Surrogate-model predictions

{"compound": "In0.5Ga0.5As, with In and Ga in alternate (001) planes (the real alloy is mostly random)", "system": "1NN complex of the Zr_In substitutional defect with the Sb-on-In substitution", "method": "estimated HSE06", "remark": "shallow levels aren't counted", "E(+3/+1) − E_VBM [eV]": 0.53}
{"compound": "m-HfO2", "system": "Ag on Hf's site next to La on Hf's site", "method": "ML-predicted HSE06", "remark": "shallow levels aren't counted", "ε(-1/-2) referenced to the valence band edge [eV]": 1.28}
{"compound": "4H-SiC", "system": "Ga on Si's site next to In on C's site", "method": "ML-HSE06", "remark": "shallow levels aren't counted", "energy of the +1/0 transition above the valence band top [eV]": 0.98}
{"compound": "anatase TiO2", "system": "Nb replacing a Ti atom next to Sr in place of one Ti atom", "method": "ML-HSE06", "remark": "shallow levels aren't counted", "thermodynamic charge transition level (+1/-1) from the valence band [eV]": 1.29}
{"compound": "beta-Ga2O3", "space_group": "C2/m", "system": "complex of aluminum replacing a gallium atom and selenium on the oxygen site", "method": "surrogate HSE06", "remark": "shallow levels aren't counted", "(+4/+2) level measured from the valence band maximum [eV]": 0.73}
{"compound": "rutile GeO2", "system": "Na on Ge's site next to P on O's site", "method": "ML-estimated HSE06", "remark": "shallow levels aren't counted", "transition level above valence band (+2/+1) [eV]": 2.03}
{"compound": "cubic diamond (C)", "system": "Nb_C-Co_i pair", "method": "surrogate HSE06", "remark": "shallow levels aren't counted", "transition level above valence band (+2/+1) [eV]": 1.92}
{"compound": "β-Si3N4", "system": "beryllium on the silicon site paired with a lanthanum atom occupying a silicon site", "method": "ML-predicted HSE06", "remark": "shallow levels aren't counted", "position of the -2/-3 level above the VBM [eV]": 3.03}
{"compound": "h-BN", "space_group": "P63/mmc", "system": "P on B's site next to Sc on B's site", "method": "estimated HSE06", "remark": "shallow levels aren't counted", "energy of the +1/0 transition above the valence band top [eV]": 3.06}
{"compound": "alpha-Al2O3", "space_group": "R-3c", "system": "F_O-I_O complex", "method": "estimated HSE06", "remark": "shallow levels aren't counted", "transition level above valence band (+4/+3) [eV]": 0.11}
{"compound": "zinc-blende SiGe", "system": "P_Si substitution paired with a K_i interstitial, an ordered alloy", "method": "ML-estimated HSE06", "remark": "shallow levels aren't counted", "+2/0 ionization level above the VBM [eV]": 0.84}
{"compound": "cubic Y2O3", "system": "Ga_Y-Si_Y pair", "method": "ML-estimated HSE06", "remark": "shallow levels aren't counted", "transition level above valence band (-2/-3) [eV]": 5.2}
{"compound": "2H-MoS2", "system": "nearest-neighbor pair of boron replacing a molybdenum atom and boron substituting for molybdenum", "method": "ML-HSE06", "remark": "shallow levels aren't counted", "position of the -1/-2 level above the VBM [eV]": 0.58}
{"compound": "fluorite CeO2", "system": "1NN complex of a single Be atom replacing Ce with the C interstitial", "method": "surrogate HSE06", "remark": "shallow levels aren't counted", "transition level above valence band (+2/0) [eV]": 2.53}
{"compound": "rhombohedral LaAlO3", "system": "Y_La-Mn_i complex", "method": "ML-predicted HSE06", "remark": "shallow levels aren't counted", "+3/+2 level, VBM-referenced [eV]": 1.82}
{"compound": "wurtzite AlN", "system": "substitutional boron on the aluminum sublattice paired with oxygen at a nitrogen site", "method": "ML-HSE06", "remark": "shallow levels aren't counted", "ε(+1/-1) above the valence band maximum [eV]": 5.05}